| Formula | Space group | Functional | Result |
|---|---|---|---|
| Mg$_{3}$V$_{6}$Co$_{17}$Sn$_{2}$ | R3 | ML-r2SCAN meta-GGA | plasma frequency 1.66 eV |
| Ca3AgPd3 | Cmcm | ML-r2SCAN meta-GGA | plasma frequency 3.65 eV |
| SrLaPt$_{10}$ | Pmmm | ML-r2SCAN meta-GGA | plasma frequency 4.78 eV |
| ZrTiOP | P$\bar{3}$m1 | ML-r2SCAN meta-GGA | plasma frequency 2.81 eV |
| CaMg4Zn | P-62c | ML-r2SCAN meta-GGA | plasma frequency 4.56 eV |
| TiMnFeGe | F$\bar{4}$3m | ML-r2SCAN meta-GGA | plasma frequency 3.11 eV |
| Er2U4Cu3B6 | I4/mmm | ML-r2SCAN meta-GGA | plasma frequency 1.96 eV |
| Ba$_{3}$Rh$_{4}$Sb$_{4}$ | Immm | ML-r2SCAN meta-GGA | plasma frequency 2.77 eV |
| In$_{13}$Ag$_{3}$ | Pm | ML-r2SCAN meta-GGA | plasma frequency 6.80 eV |
| SrTm$_{5}$Zn$_{4}$ | R3m | ML-r2SCAN meta-GGA | plasma frequency 2.76 eV |
| Rh$_{2}$SbS$_{6}$ | C2/m | ML-r²SCAN+rVV10 | plasma frequency 1.54 eV |
| YNi$_{3}$Si$_{7}$ | R$\bar{3}$c | ML-r2SCAN meta-GGA | plasma frequency 3.08 eV |
| CsRuIr$_{2}$As$_{3}$ | Pm | ML-r2SCAN meta-GGA | plasma frequency 2.82 eV |
| YPt3Al6 | P21/m | ML-r2SCAN meta-GGA | plasma frequency 3.75 eV |
| Ca$_{10}$La$_{6}$Al$_{9}$Pt$_{5}$ | P6$_{3}$/mmc | ML-r2SCAN meta-GGA | plasma frequency 1.58 eV |
| Ca$_{5}$Pd$_{6}$Ag | Immm | ML-r2SCAN meta-GGA | plasma frequency 4.29 eV |
| Sr$_{2}$CuIn$_{3}$ | P3m1 | ML-r2SCAN meta-GGA | plasma frequency 2.97 eV |
| HfTa$_{4}$W | C2/m | ML-r²SCAN, from the Fermi surface | mean plasma frequency 5.92 eV |
| LaErZnNi$_{3}$ | R$\bar{3}$m | ML-r2SCAN meta-GGA | plasma frequency 3.72 eV |
| La$_{5}$AuIn$_{2}$ | I4/mcm | ML-r2SCAN meta-GGA | plasma frequency 1.96 eV |
| Sr$_{4}$Li$_{4}$Si$_{2}$B$_{3}$C$_{19}$ | P$\bar{4}$m2 | ML-r2SCAN meta-GGA | plasma frequency 3.71 eV |
| Ta$_{2}$Nb$_{3}$V$_{11}$Mo$_{3}$ | P$\bar{3}$m1 | ML-r2SCAN meta-GGA | plasma frequency 3.44 eV |
| Pd$_{3}$AuAl$_{4}$ | Pmmm | ML-r2SCAN meta-GGA | plasma frequency 7.41 eV |
| Sr$_{4}$IrGe | C2/c | ML-r2SCAN meta-GGA | plasma frequency 1.89 eV |
| Hf3RuRh2Ga3 | P-62m | ML-r2SCAN meta-GGA | plasma frequency 3.22 eV |
| Pd5Pt2 | C2/m | ML-r²SCAN+rVV10 | plasma frequency 5.78 eV |
| VW$_{5}$Cr$_{2}$ | P$\bar{4}$m2 | ML-r2SCAN meta-GGA | plasma frequency 5.25 eV |
| Pt$_{5}$ZnAl$_{6}$ | Cmmm | ML-r2SCAN meta-GGA | plasma frequency 6.15 eV |
| HfNiP | I$\bar{4}$3m | ML-r2SCAN meta-GGA | plasma frequency 2.80 eV |
| Ba$_{6}$Sr$_{2}$AlRhAu$_{2}$ | P3m1 | ML-r2SCAN meta-GGA | plasma frequency 1.58 eV |
| Zr$_{5}$SnSi$_{2}$ | I4/mcm | ML-r2SCAN meta-GGA | plasma frequency 2.45 eV |
| AlLaCu | Cmcm | ML-r2SCAN meta-GGA | plasma frequency 3.57 eV |